Estimates for ideal, clean interfaces

{"compound": "NiAs(10-11) covered by Mo3Ge(111)", "method": "ML-estimated r²SCAN+rVV10", "work of separation per unit area [J/m2]": 4}
{"compound": "Pm-3m SrTl(110) on Fm-3m PtIn2(110)", "method": "ML-estimated r²SCAN+rVV10", "work of separation per unit area [J/m2]": 1.6}
{"compound": "NbAu2(10-10) covered by Co2MnAl(111)", "method": "ML-estimated r²SCAN+rVV10", "work of separation per unit area [J/m2]": 4.7}
{"compound": "Pm-3m Ti3InN(111) on P-6m2 WC(11-20)", "method": "ML-estimated r²SCAN+rVV10", "work of separation per unit area [J/m2]": 5.6}
{"compound": "Cs2O(0001) covered by V3Sb(111)", "method": "ML-estimated r²SCAN+rVV10", "remark": "this method failed a lab check: work of separation", "work of separation per unit area [J/m2]": 0.4}
{"compound": "film of Au(111) on ZnAl2O4(001)", "method": "ML-estimated r²SCAN+rVV10", "remark": "this method failed a lab check: a work of adhesion's change between two substrates", "interface separation energy [J/m2]": 0.8}
{"compound": "PtCoO2(0001) covered by Fe3C(010)", "method": "ML-estimated r²SCAN+rVV10", "work of separation per unit area [J/m2]": 6.2}
{"compound": "Tc(10-11) covered by ZrSi2(021)", "method": "ML-estimated r²SCAN+rVV10", "work of separation per unit area [J/m2]": 4.6}
{"compound": "WSi2(110) covered by TiO(201)", "method": "ML-estimated r²SCAN+rVV10", "work of separation per unit area [J/m2]": 2.8}
{"compound": "AuZn(111) covered by AlB2-type YSi2(10-11)", "method": "ML-estimated r²SCAN+rVV10", "work of separation per unit area [J/m2]": 1.9}
{"compound": "CdGeAs2(110) covered by TaSi2(10-10)", "method": "ML-estimated r²SCAN+rVV10", "remark": "this method failed a lab check: work of separation", "work of separation per unit area [J/m2]": 1.9}
{"compound": "Nb2Se3(10-1) covered by MgAu(110)", "method": "ML-estimated r²SCAN+rVV10", "work of separation per unit area [J/m2]": 0.9}